Output of a DFT surrogate for known or invented materials (not first-principles results)

Compound, Symmetry, Theory, Largest ωLO among the polar modes [cm^-1]
U(AsO4)Cl, Cmcm, ML-r2SCAN+U and HSE06, 927
Li2PO2Pa, "Cmc2_1, #36", ML-r2SCAN meta-GGA, 668